Estimates, from a fitted model

Columns: ML-estimated fundamental gap [eV]; ML-estimated average volume per atom [Å³]
CsZn2CdF7 (cesium zinc cadmium fluoride) 6.43 14.9
GaErSe3 (gallium erbium selenide) 2.00 25
Ca6Zn3As2P4 1.67 23
Ba1.6Sr0.4TeO 2.87 31
Si8N2ClF3 (P21/c) 1.92 17.4
Cs2SrGdCl6 2.41 35
NiO0.75Se1.25 0.74 15.2
Na0.6K0.4F (sodium potassium fluoride) 10.67 15.0
CdBrCl 5.03 27
TaYbS4 (tantalum ytterbium sulfide) 1.74 22
NaSSe4 1.99 27
Cu1.99Zn1.03Sn0.99O0.24Se3.76 1.02 22
RbCl0.95F0.05 8.29 35
CsNiCl2.7Br0.3 3.34 27
P1.2V0.8O5 (Pmmn) 2.45 12.1
CaMgSO 4.82 16.5
KEr2AsS7 2.44 24
Bi2O0.7Te2.3 (R-3m) 0.28 30
Sn2GeO4 2.59 16.2
Tl0.8In0.9Sn0.2Se2 1.62 28
NaIn0.98Fe0.02O2 (sodium indium iron oxide) (R-3m) 3.43 12.2
TmTa2BiO8 3.49 13.0
CuKBr4 (copper potassium bromide) 1.59 31
Na3Ta2.91Sb0.09Al2O12 4.53 11.7
VNO (C2/m) 1.19 11.5
Ga0.878In0.122As0.22Sb0.78 0.60 28
Cs2OsBr1.74Cl4.26 1.65 31
Rb10Hg2Ta4S13 (rubidium mercury tantalum sulfide) 2.44 31
Tl1.94Cu0.06HgGeTe4 0.56 31
Na4O6 (sodium oxide) 2.14 12.9
Sn2Be2AsP3 1.46 20
Zn2PbO4 (zinc lead oxide) (Pbam) 2.07 12.1